## W3Mg2Rb2O12 (P2_13, #198)
ML-hybrid DFT (HSE06) results
electronic contribution to the dielectric constant: 2.65

## MgCu2GeSe3S (C2), Cu migration by the interstitial mechanism, charge: 1, path: the easiest
ML-r²SCAN on a learned potential's paths results
migration barrier Em: 0.23 eV

## Sc4MgO7 (Cmcm, #63), (111)-oriented surface, from the bulk band edges
ML-DFT (r2SCAN) results
ionization energy: 6.14 eV

## Fe-B-Ba glass (24 at.% B and 7 at.% Ba, balance Fe)
ML-DFT (r2SCAN) results
remark: a learned potential made the glass; the modulus is about 15% above a fully relaxed glass's
Young modulus: 117 GPa

## MnBaPF (P4/nmm, #129)
ML-r²SCAN+rVV10 results
effective mass of electrons: 2.42 mₑ

## Ga2MgNa2O5 (Cm, #8)
ML-DFT (r2SCAN) results
effective mass of electrons: 0.38 mₑ

## ZrAgKTe2Se (Cmcm, #63)
ML-r²SCAN+rVV10 results
formation energy from the elements: -1.02 eV/atom

## Nb3Po2RuI6Br7 (P3m1, #156)
ML-r²SCAN+rVV10 results
effective mass of electrons: 2.32 mₑ